Surrogate-model predictions (not calculations):

We ran ML-r2SCAN on Ac(SiN2)F in Cmcm and found that its hole mass is 1.10 m_e.
We ran ML-r2SCAN on Hf2NiPdSn2 in Pm and found that its hole mass is 0.71 m_e.
When Fe2(TeO4)3 in R-3 is calculated with ML-r2SCAN+U, the hole mass is 11.3 m_e.
When TlNaZnBr4 in P21/m is calculated with ML-r2SCAN+rVV10, the hole mass is 1.37 m_e.
We ran ML-r2SCAN on CaRh2S4 in P21 and found that its hole mass is 2.24 m_e.
When Pb2Hf2Ge11O30 in P-31m is calculated with ML-r2SCAN+rVV10, the hole mass is 2.64 m_e.
We ran ML-r2SCAN+rVV10 on Cs2TlMnBr5 in Cmc21 and found that its hole mass is 3.4 m_e.
When ZnAg4HgPd2Br12 in P1 is calculated with ML-r2SCAN+rVV10, the hole mass is 2.60 m_e.
We ran ML-r2SCAN on Cu10ZnPd4Sn5S20 in I-42m and found that its hole mass is 1.33 m_e.
When Cd2MnI6 in R-3m is calculated with ML-r2SCAN+rVV10, the hole mass is 1.61 m_e.
When Sr2GeTe4 in Ama2 is calculated with ML-r2SCAN+rVV10, the hole mass is 0.84 m_e.
We ran ML-r2SCAN+rVV10 on HgS2O6F2 in P-3 and found that its hole mass is 3.4 m_e.